Approximate values: calculated results with some random noise added.

The segregation energy (from the interior of Si) that approximate r2SCAN assigns to interstitial Li at the Si/Si0.75Ge0.25(001) interface (0.83×10¹⁴ per cm²) (remark: the alloy is an ordered stand-in) is about -0.03 eV.
The shift of the electron barrier obtained with approximate r²SCAN (VASP, relaxed) for Ga_Si in the film at the a-Ti0.50Si0.50/Si interface (sample 11, site 1, neighbors: 6 Ti, 2 Si) is 0.00 eV.
Note that the approximate HSE06 binding energy (positive if they attract) (between neutral defects) for Ca on Zr's site next to F on O's site in monoclinic ZrO2 (P21/c) (remark: the host may rearrange around Ca_Zr(0)) is about 4.3 eV.
For Si in place of Ga or In at the interface of In0.25Ga0.75As on GaAs(001) (0.78×10¹⁴ per cm²), approximate r2SCAN gives the segregation energy (from the interior of GaAs) as about -0.1 eV.
Evaluating the binding energy (positive if they attract) (In_Sn(-1) + In_Sn(0) → In_Sn–In_Sn(-1)) for In on Sn's site next to In on Sn's site in rutile SnO2 (P42/mnm) with approximate HSE06 gives about 0.3 eV.
The approximate r2SCAN migration barrier (within the (0 0 1) plane) for Ta_i migration in rutile tin(IV) oxide (triply positive) (remark: At the lowest form or the saddle a carrier is only weakly bound, and spreads over much of the supercell) is 1.9 eV.
Modelling a pair made of Fe on the Ga site and C on the N site in wurtzite gallium mononitride with approximate r2SCAN, one finds that the metastable transition level above valence band (+1/0) is about 0.4 eV.
If you need the hole barrier from the lower sheet into the upper for arsenene on SnSe2 (remark: this method failed a lab check: barrier for holes), approximate r²SCAN+rVV10 with HSE06 band edges gives -0.92 eV.
Note on diffusion of the Al_Ga-V_Ga complex in wurtzite gallium mononitride (triply negative): upper bound on the migration barrier (in all three dimensions) with approximate r2SCAN is 2.5 eV.
If you need the binding energy (positive if they attract) (between neutral defects) for a pair made of Zn on the Sn site and Ga on the Sn site in rutile tin(IV) oxide (remark: the host may rearrange around Ga_Sn–Zn_Sn(0)), approximate HSE06 gives 1.66 eV.
For a system consisting of Ca2N on 4H-SiC(0001) (remark: this method failed its lab check), the approximate r²SCAN with HSE06 band edges hole barrier is 1.97 eV.
Within the approximate r²SCAN+rVV10 with HSE06 band edges approximation, the conduction offset (film less substrate) for Ba3Nb2O8(01-12) (R-3m) deposited on ThOTe(001) (P4/nmm) takes the value about 2.1 eV.
For P_i migration in bulk 2H-tungsten(IV) sulfide (singly negative), the approximate HSE06 migration barrier (within the (0 0 1) plane) is about 2.41 eV.
The entry for Mn_i migration in wurtzite aluminium nitride (singly positive) (remark: The lowest form's or the saddle's largest moves, in the smaller cell and then in HSE06, add up to over 0.8 Å, so HSE06's value is less sure; At the highest saddle the closed shell isn't the lowest electronic state; If the spin changes on the way, to 4 unpaired electrons, the barrier in r2SCAN could be as low as 0.92 eV; If the spin changes on the way, to 4 unpaired electrons, the barrier in HSE06 could be as low as 0.72 eV; If the spin changes on the way, to 2 unpaired electrons, the barrier in r2SCAN in the smaller cell could be as low as 1.69 eV) records the approximate r2SCAN upper bound on the migration barrier (in all three dimensions) as 4.41 eV.
